At the ML-r2SCAN meta-GGA level, Cu2MgSiS4 (No. 121) shows a m*_DOS,h of 2.46 m0. According to ML-r2SCAN+U+rVV10, Li4RhNCl3F (No. 12) has a m*_DOS,h of 5.4 m0. At the ML-r2SCAN meta-GGA level, Tl2O2Te (No. 164) shows a m*_DOS,h of 2.56 m0. According to ML-r2SCAN+U, Dy2MnYO6 (C2/c) has a m*_DOS,h of 7.1 m0. At the ML-r2SCAN+rVV10 level, Cs2UNp2Se6 (C2/m) shows a m*_DOS,h of 4.3 m0. According to ML-r2SCAN meta-GGA, InPaO4 (No. 13) has a m*_DOS,h of 3.50 m0. According to ML-r2SCAN+rVV10, CsDyS2 (R-3m) has a m*_DOS,h of 1.90 m0. According to ML-r2SCAN+rVV10, C3H3O3N3 (No. 15) has a m*_DOS,h of 9.3 m0. At the ML-r2SCAN+rVV10 level, K2RbPH4 (No. 164) shows a m*_DOS,h of 3.29 m0. According to ML-r2SCAN+rVV10, Sr3LaAs3 (P213) has a m*_DOS,h of 0.87 m0. At the ML-r2SCAN meta-GGA level, Tb3IrO7 (No. 11) shows a m*_DOS,h of 8.4 m0. At the ML-r2SCAN+rVV10 level, Rb2NaCaCl5 (No. 63) shows a m*_DOS,h of 7.4 m0. According to ML-r2SCAN meta-GGA, CuGa2O4 (Ama2) has a m*_DOS,h of 10.1 m0. According to ML-r2SCAN meta-GGA, K3La2YO6 (No. 12) has a m*_DOS,h of 8.0 m0. At the ML-r2SCAN meta-GGA level, AlHgHS2 (No. 225) shows a m*_DOS,h of 4.0 m0. According to ML-r2SCAN meta-GGA, KLiGe2 (No. 122) has a m*_DOS,h of 1.42 m0.